Machine-learning estimates for real and hypothetical materials (not simulated directly).

Q: What does ML-r²SCAN give for Ni5Pt2Cu (I4/mmm)?
A: The estimated band gap E_g is 0.00 eV.

Q: What does ML-r²SCAN give for an amorphous SiO₂–HfO₂ dielectric stack incorporating a layer of Be–P–O with cation fractions of 75% Be and 25% P (remark: a learned potential made the glass; this method failed a lab check; the HfO2 is largely crystalline)?
A: The ΔV_T is 0.016 V.

Task: estimate the ML-HSE06 result for tetragonal ordered Sr₄Si₀.₅Sn₀.₅Te₂ (I-4m2).
Answer: estimated band gap E_g 1.06 eV

Q: What does an ML model of a dielectric-dependent hybrid+SOC give for the junction between Na₀.₅K₀.₅TaO₃ and AgTaO₃ grown on K₀.₅Na₀.₅Ta₀.₂₅Nb₀.₇₅O₃(001) (remark: this method failed a lab check)?
A: The valence band offset E_v(first layer) − E_v(second layer) is -0.73 eV.